Surrogate-model predictions

We ran ML-predicted hybrid DFT (HSE06) on the gallium–nitrogen complex (Ga_Zn–N_i) in wurtzite ZnO and found that its binding energy (positive if they attract) (Fermi level at the conduction band's bottom) is 0.88 eV. We ran ML-hybrid DFT (HSE06) on the carbon–yttrium complex (C_B–Y_B) in hexagonal BN and found that its binding energy (positive if they attract) (Fermi level at mid-gap) is 0.94 eV.